ML estimates for known or invented materials (not first-principles results):

Rh2Ca2Sb in Immm
functional: ML-r2SCAN
unscreened free-electron (Drude) plasma energy: 3.99 eV

SnTi3C in Cmcm
functional: ML-r2SCAN
unscreened free-electron (Drude) plasma energy: 3.51 eV

Sr6Si5N2 in Pmmn
functional: ML-r2SCAN
unscreened free-electron (Drude) plasma energy: 1.91 eV

In3AuSc2 in Pmmn
functional: ML-r2SCAN
unscreened free-electron (Drude) plasma energy: 3.59 eV

WIr24Ni2Nb3Sc in Pmc2_1
functional: ML-r2SCAN
unscreened free-electron (Drude) plasma energy: 3.54 eV

Ta25Co3Pt10Au2C15 in C2/m
functional: ML-r2SCAN
unscreened free-electron (Drude) plasma energy: 2.64 eV

IrGa5V6 in P4_322
functional: ML-r2SCAN
unscreened free-electron (Drude) plasma energy: 2.05 eV

Au2YGe in P4/mmm
functional: ML-r2SCAN
unscreened free-electron (Drude) plasma energy: 5.82 eV

Y7Mg28Sc2PIr13 in P2/m
functional: ML-r2SCAN
unscreened free-electron (Drude) plasma energy: 2.82 eV

Co4Ag5P in P4/mmm
functional: ML-r2SCAN
unscreened free-electron (Drude) plasma energy: 4.47 eV

ZnCd in Pmma
functional: ML-r2SCAN
unscreened free-electron (Drude) plasma energy: 7.92 eV

PtPdRhFe in I-4m2
functional: ML-r2SCAN
unscreened free-electron (Drude) plasma energy: 5.27 eV